These calculated values have been blurred a little, so none is exact.

For a system consisting of Al substituting for Ge in plane 3 at the interface of amorphous Ti$_{0.33}$(Si,Ge)0.67 on Si$_{0.5}$Ge$_{0.5}$ (site 4, with 1 Ti, 1 Ge and 3 Si neighbors, sample 4), the approximate r²SCAN (VASP, relaxed) segregation energy ΔE$_{seg}$ vs. bulk is about -0.27 eV.
The approximate r²SCAN (Ansatz, unrelaxed, k points: 2, spin orbit: False) data give the electron barrier height shift for Sb_Si at the a-Ti$_{0.50}$Si$_{0.50}$/Si contact (plane 5, site 1, 4 Si neighbours, sample 14) as about -0.77 eV.
The approximate r²SCAN+rVV10 with HSE06 band edges value of the conduction band offset E$_{c}$(film) − E$_{c}$(substrate) for an orthorhombic RuP$_{2}$(010)/orthorhombic Ta$_{3}$N$_{5}$(001) stack is -0.78 eV.
Approximate r²SCAN+rVV10 with HSE06 band edges hole barrier height for Ni(110)/MoTe$_{2}$ monolayer (remark: this method failed a lab check: a barrier's change between two contacts, against spectra): about 0.76 eV.
The approximate DFT (r2SCAN) number for the unrelaxed work of adhesion of Ti$_{3}$Ta on top of a-HfO$_{2}$ (remark: a learned potential made the glass) is 4.13 J m⁻².
Note on Mo$_{\mathrm{In}}$-Ge$_{\mathrm{In}}$ in bixbyite In$_{2}$O$_{3}$: transition level (+3/+4) below E$_{c}$ with approximate hybrid DFT (HSE06) is about 1.4 eV.
For reference, the approximate DFT (r2SCAN) vacancy–solute binding energy (positive values indicate attraction) for the Si–vacancy pair moving on the Al sublattice in Al is about 0.09 eV.
Within the approximate r²SCAN+rVV10 approximation, the work of separation for orthorhombic CaSc$_{2}$O$_{4}$(100) covered by tetragonal TiSb$_{2}$(112) (remark: this method failed a lab check: work of separation) takes the value about 1.1 J m⁻².
The predicted electron barrier height for TaN(110)/WSSe monolayer (S side down) (remark: this method failed a lab check: a barrier's change between two contacts, against spectra), using approximate r²SCAN+rVV10 with HSE06 band edges, is 0.20 eV.
When Ti migration by the interstitial mechanism in LiTaO3 (R3c, rhombohedral, charge +4) is treated with approximate DFT (r2SCAN), the ΔE$_{m}$ for 3D migration is 3.50 eV.
Going by approximate hybrid DFT (HSE06), the metastable transition level (+4/+5) below E$_{c}$ for Y$_{\mathrm{Zr}}$-C$_{\mathrm{O}}$ in baddeleyite (ZrO$_{2}$) (remark: C_O–Y_Zr(+5) may not be converged) should be about 1.39 eV.
The triple acceptor level (-3/-2) below E$_{c}$ that approximate hybrid DFT (HSE06) assigns to V$_{\mathrm{Al}}$-B$_{\mathrm{Al}}$ in AlN (remark: B_Al–v_Al can rearrange into a lower defect) is 2.82 eV.
For the E$_{bind}$ for neutral defects (positive means attraction) for H$_{\mathrm{i}}$-Nb$_{\mathrm{Zr}}$ in m-ZrO$_{2}$, the approximate hybrid DFT (HSE06) value is 1.32 eV.
